Estimated by a model fitted to DFT

[ML-r2SCAN+rVV10] P-3m1 Ta2C(0001) on Fm-3m ScB12(100): work of separation = 4.98 J/m²
[ML-r2SCAN+rVV10] P63/mmc Hf(0001) on R-3m Y2C(0001): work of separation = 2.63 J/m²
[ML-r2SCAN+rVV10] YCu5(10-10) grown on tin(110): work of separation = 2.31 J/m²
[ML-r2SCAN+rVV10] tellurium(10-10) grown on tetragonal germanium dioxide (110): work of separation = 0.36 J/m²
[ML-r2SCAN+rVV10] Nb2B3(111) grown on Ni2In3(0001): work of separation = 2.3 J/m²
[ML-r2SCAN+rVV10] t-ZrO2(100) grown on cesium dichloroiodide (10-11): work of separation = 0.77 J/m²
[ML-r2SCAN+rVV10] Fddd TiSi2(010) on F-43m BAs(110) (remark: this method failed a lab check: work of separation): work of separation = 1.88 J/m²
[ML-r2SCAN+rVV10] tungsten disilicide (001) grown on tungsten diphosphide (021): work of separation = 2.24 J/m²
[ML-r2SCAN+rVV10] indium(101) on top of bismite-type bismuth oxide (010) (remark: this method failed a lab check: a work of adhesion's change between two substrates): work of separation = 0.59 J/m²
[ML-r2SCAN+rVV10] Pn-3m SiC2N4(110) on R-3m CuRhO2(10-14): work of separation = 0.81 J/m²
[ML-r2SCAN+rVV10] P63/mmc Ti2AlN(0001) on Fm-3m BaF2(110) (remark: this method failed a lab check: work of separation): work of separation = 0.75 J/m²
[ML-r2SCAN+rVV10] palladium(001) on top of X1 oxyorthosilicate-type lanthanum oxyorthosilicate (100) (remark: this method failed a lab check: a work of adhesion's change between two substrates): work of separation = 1.13 J/m²